Machine-learning estimates, not calculations

| compound | case | functional | remark | thermodynamic +2/+1 level above the valence band [eV] |
|---|---|---|---|---|
| rutile SnO2 | F at an O site next to W replacing a Sn atom | ML-HSE06 | shallow levels aren't counted | 2.24 |